Properties predicted by machine learning (not first-principles results):

a-ZrO₂–SiO₂–Lu₂O₃–TiO₂ (62.8 mol% ZrO₂, 26.6 mol% SiO₂, 6.4 mol% Lu₂O₃, 4.3 mol% TiO₂)
functional: ML-r2SCAN+rVV10
remark: a learned potential made the glass
formation energy: -3.48 eV/atom

monoclinic GeBr₂F₁₀ (space group P2₁/c, No. 14)
functional: ML-HSE06
electronic permittivity: 2.26

RhIn in contact with ZnS(001)
functional: ML-r²SCAN
interface energy: 0.99 J/m²

tetragonal BaTe₂(112)/monoclinic Ga₂O₃(100) junction
functional: ML-r2SCAN+rVV10
remark: this method failed a lab check
work of separation: 0.59 J/m²

β-Ga₂O₃–β-Al₁.₂₅In₀.₅Ga₀.₂₅O₃ heterointerface, pseudomorphic on β-Al₀.₅In₀.₂₅Ga₁.₂₅O₃(010)
functional: an ML model of a dielectric-dependent hybrid + spin-orbit coupling
remark: this method failed a lab check
electron barrier from the first layer into the second: 0.43 eV

hexagonal Y₅Al₁₆Fe₆Cu₂ (11-21) surface (space group P6/mmm, No. 191)
functional: ML-r²SCAN
work function: 3.97 eV

CdAl4Sb4Se (space group R3m)
functional: ML-HSE06
predicted band gap: 1.58 eV

β-AlGaO₃–β-Al₀.₇₅In₀.₅Ga₀.₇₅O₃ heterointerface, pseudomorphic on β-Al₀.₇₅Ga₁.₂₅O₃(001)
functional: an ML model of a dielectric-dependent hybrid + spin-orbit coupling
remark: this method failed a lab check
hole barrier from the first layer into the second: -0.34 eV

CaPdBi2 (space group Cmcm)
functional: ML-r²SCAN
plasma frequency: 4.09 eV

Fe8O9(OH)6 (space group C2)
functional: ML-r2SCAN+U+rVV10
remark: without LO-TO splitting
highest zone-center phonon frequency: 3299 cm⁻¹

orthorhombic SrNbO₃F (space group Pna2₁, No. 33)
functional: ML-r²SCAN
hole mass: 4.0 m_e

hexagonal GaN(0001)A/rhombohedral Bi₂Te₃(0001) heterostructure
functional: ML-r2SCAN+rVV10 with HSE06 band edges
valence offset (film less substrate): -1.81 eV

tetragonal Ba₂Au₄Zn₃Sn (space group P-4m2, No. 115)
functional: ML-r²SCAN
shear modulus: 15.2 GPa

K2MgSnS4 (space group C2/c)
functional: ML-r2SCAN+rVV10
shear modulus: 12.9 GPa

La6YS8 (space group Fm-3m)
functional: ML-r2SCAN+rVV10
bulk modulus: 77 GPa

Mo(110)/polar orthorhombic hafnia-structured ZrO₂(110)
functional: ML-r2SCAN+rVV10 with HSE06 band edges
electron barrier: 1.60 eV

tetragonal Ca₄Al₃Ir₂O₄ (space group I4/mmm, No. 139)
functional: ML-r²SCAN
bulk modulus: 123 GPa

HfSiO₄ with a Hf₃Co metal gate
functional: ML-r²SCAN
remark: a learned potential made the glass; this method failed a lab check
effective work function: 3.91 eV

monolayer TiS₃ in contact with Ga(010)
functional: ML-r2SCAN+rVV10 with HSE06 band edges
remark: this method failed a lab check
electron barrier: 0.18 eV

orthorhombic Rb₇NbAs₄ (space group Pmn2₁, No. 31)
functional: ML-r2SCAN+rVV10
bulk modulus: 17.5 GPa

Y2Si4CAs6 (space group P21/c), (011) surface, from the bulk band edges
functional: ML-r²SCAN
ionization potential: 4.81 eV

amorphous Ge12Sb8Te67S13
functional: ML-r²SCAN
remark: a learned potential made the glass
static dielectric constant: 29.7

monoclinic Mg₃La₂SnS₄ (010) surface (space group Cm, No. 8)
functional: ML-r²SCAN
ionization potential: 3.98 eV

P63/mmc Zr(10-11) on I-42m Cu2CdGeTe4(001)
functional: ML-r2SCAN+rVV10 with HSE06 band edges
remark: this method failed a lab check
electron barrier: 0.39 eV

amorphous Co55B45 oxide
functional: ML-r2SCAN+rVV10
remark: a learned potential made the glass
density: 3.85 g/cm³

TiN(001)/Sr-terminated SrSnO₃(010)
functional: ML-r2SCAN+rVV10 with HSE06 band edges
electron barrier: -0.36 eV

orthorhombic Th₂PN₂H (space group Cmcm, No. 63), at T = 300 K
functional: ML-r²SCAN
isotopically pure lattice thermal conductivity: 11.3 W/(m K)

triclinic C₉H₉Cl₂N₃O₃S (space group P-1, No. 2)
functional: ML-r2SCAN+rVV10
predicted band gap: 3.19 eV

hexagonal Pm(0001)/hexagonal perovskite Ba₅Nb₄O₁₅(0001) junction
functional: ML-r2SCAN+rVV10
remark: this method failed a lab check
work of separation: 1.86 J/m²

hexagonal LaSc₃W₃MoS₁₄ (0001) surface (space group P-6, No. 174)
functional: ML-r2SCAN+rVV10
ionization potential: 3.34 eV

Sc6WO12 (space group R-3), interstitial H, in the growth that favours it most
functional: ML-r2SCAN with HSE06 band edges
remark: further charges may be stable
formation energy with Fermi level in mid gap: 0.34 eV

monoclinic Ca₂LaNi₂ (space group C2/c, No. 15)
functional: ML-r²SCAN
plasma frequency: 2.23 eV